Source of all values: a machine-learned model estimating the named method's output, not calculations or measurements. Some random noise has been added.

Q: What is the estimated HSE06 binding energy (positive if they attract) (between neutral defects) for a pair made of Pd at an interstitial site and Mg-site Cu in rock-salt MgO? A: 5.6 eV.
With exchange and correlation described by estimated HSE06, the binding energy of the complex for neutral defects (isolated defects minus complex) for a V_{Si}-Ta_{Si} pair in N2OSi2 (No. 36) is 5.7 eV.
What does estimated HSE06 give for the binding energy (positive if they attract) (between neutral defects) of F on O's site next to Zn on Si's site in Si2N2O (Cmc21)? 6.33 eV.
The estimated HSE06 data give the association energy (neutral pair from neutral constituents, isolated defects minus complex) for S on O's site next to Sb on Y's site in cubic Y2O3 (Ia-3) as 0.9 eV.
What does estimated HSE06 give for the E_bind (energy released on pairing) for neutral defects of a vacancy of Si next to Na on Si's site in 4H-SiC (P63mc)? 2.69 eV.
For a bismuth atom occupying an arsenic lattice site neighboring a copper atom occupying a boron lattice site in zinc-blende BAs, the estimated HSE06 pairing energy for neutral defects (> 0 is attractive) is 0.6 eV.
Based on estimated HSE06, the binding energy (positive if they attract) (between neutral defects) for an O self-interstitial next to Cu replacing Zn in B4 zinc oxide is estimated at about 0.4 eV.
The short answer is that the estimated HSE06 defect-pair binding energy (all species neutral, positive for attraction) for 1L-WSe2 containing the Mn adatom and the Pd adatom as nearest neighbours is 2.0 eV.
According to estimated HSE06, the pair binding energy for neutral pair from neutral constituents (energy cost of separating the pair) for the Mn_{Al}-Cr_{i} complex in zinc-blende AlAs equals about 1.61 eV.
Next is a Cr_{In}-Bi_{As} pair in CuAu-I ordered In0.5Ga0.5As (alloy in an ordered configuration), where estimated HSE06 puts the binding energy (energy released on pairing) for neutral defects at 0.0 eV.
Density functional theory with estimated HSE06 puts the complex binding energy (neutral defects, positive if bound) for Si_Sn–O_i in rutile tin dioxide at 0.32 eV.
Based on estimated HSE06, the pairing energy for neutral pair from neutral constituents (isolated defects minus complex) for a H(O)-Li(Be) pair in bromellite (beryllium oxide) is estimated at about 2.0 eV.
